Formula	Symmetry	Theory	Remark	Result
Ni2NdGe2	P-3m1, No. 164	ML-r²SCAN	-	free-carrier plasma frequency 4.72 eV
glassy 97.4ZrO2·2.6In2O3	-	ML-r²SCAN	a learned potential made the glass	total dielectric constant (electronic + ionic) 23.9
stack of two V3RhSe8 monolayers	-	ML-r²SCAN+rVV10	this method failed a lab check	ideal work of separation 0.374 J/m2
Rh2Sn/AlGaAs2(001) Schottky junction	-	ML-r²SCAN with HSE06 band edges	this method failed a lab check	electron Schottky barrier 0.97 eV